Machine-learning estimates, not calculations

- P4̄m2 AlInP₂ (001) [zincblende (100)] with a P6₃/mcm Zr₅Ge₃ (101̄0) overlayer: ML-r²SCAN+rVV10 (remark: this method failed a lab check: work of separation) work of separation 2.6 J/m2
- Pnma GeS (001) with a Fm3̄m Pb (100) overlayer: ML-r²SCAN+rVV10 (remark: this method failed a lab check: work of separation) work of separation 0.4 J/m2
- Im3̄m Ta (110) with a Fm3̄m DyH₂ (110) overlayer: ML-r²SCAN+rVV10 work of separation 2.4 J/m2
- I4/mmm Sr₄P₂O (101) with a Pm3̄m NiAl (110) overlayer: ML-r²SCAN+rVV10 (remark: this method failed a lab check: work of separation) work of separation 1.2 J/m2
- I4/mcm TiSb₂ (112) with a Pm3̄m MgAg (111) overlayer: ML-r²SCAN+rVV10 work of separation 1.5 J/m2
- RuAl (110) in contact with FeB-type TiB (101): ML-r²SCAN+rVV10 (remark: this method has passed no lab check, and failed one on pairs that react) work of separation 4 J/m2
- V (110) in contact with orthorhombic perovskite-type LaGaO₃ (100): ML-r²SCAN+rVV10 (remark: this method failed a lab check: a work of adhesion's change between two substrates) work of separation 3.2 J/m2
- Fm3̄m Co (100) with an I4/m Ti₅Se₄ (110) overlayer: ML-r²SCAN+rVV10 work of separation 2 J/m2
- Fm-3m Na2Te(110) on R-3m RbHoSe2(10-14): ML-r²SCAN+rVV10 work of separation 0.4 J/m2
- R3̄m HgIn (011̄2) with a Pm3̄m NiAl (110) overlayer: ML-r²SCAN+rVV10 work of separation 1.7 J/m2
- Cmcm YBO₃ (100) with a Pm3̄m ZrRu (110) overlayer: ML-r²SCAN+rVV10 (remark: this method failed a lab check: work of separation) work of separation 1.8 J/m2
- Cmcm CaTi₂O₄ (021) with a P6₃/mmc Tb (101̄0) overlayer: ML-r²SCAN+rVV10 work of separation 3.1 J/m2